At the ML-r²SCAN+rVV10 with HSE06 band edges level, the tetragonal IrO₂(110)/orthorhombic Sr₂Sn(001) contact (remark: this method failed a lab check) shows an electron Schottky barrier of 0.56 eV. At the ML-r²SCAN+rVV10 level, monolayer PtS2 on As(0001) shows an unrelaxed work of adhesion of 0.28 J m⁻². At the ML-PBE0 level, Zr₇Nb(As₂O₇)₈ in P-1, no. 2 shows an estimated energy gap of 2.44 eV. At the ML-r²SCAN+rVV10 with HSE06 band edges level, the rhombohedral KLuS₂(0001)/tetragonal Bi₂O₂Se(103) interface shows a hole barrier from the film into the substrate of 1.30 eV. According to ML-HSE06+SOC, Ge0.875Sn0.125/Si0.6875Ge0.28125Sn0.03125 on Si(001) (remark: this method failed a lab check) has a hole barrier from the first layer into the second layer of 0.90 eV. At the ML-r2SCAN meta-GGA level, the Co–Fe antisite pair in Co₂FeGe in Fm-3m, no. 225 (charge: 0) shows a formation energy of a pair of neighbouring anti-site defects of 0.86 eV. At the ML-r²SCAN+rVV10 level, CuAu(101) on Li2O(110) (antifluorite structure) (remark: this method failed a lab check) shows a reversible work per unit area to separate the interface into two free surfaces of 1.01 J m⁻². According to ML-r2SCAN meta-GGA, the (100) facet of Li₄O(OH)₂ in I4/mmm, no. 139 (from the bulk band edges) has a valence band maximum below the vacuum level of 4.69 eV.